Machine-learning estimates, not calculations

{"compound": "HfZrO4", "space_group": "Pc", "system": "interstitial hydrogen paired with a sodium interstitial, an ordered alloy", "method": "ML-HSE06", "remark": "shallow levels aren't counted", "0/-1 ionization level above the VBM [eV]": 5.43}
{"compound": "monoclinic HfO2", "space_group": "P21/c", "system": "one Mg atom in place of a host Hf atom directly beside P substituting for Hf", "method": "ML-HSE06", "remark": "shallow levels aren't counted", "(+1/-1) level measured from the valence band maximum [eV]": 1.33}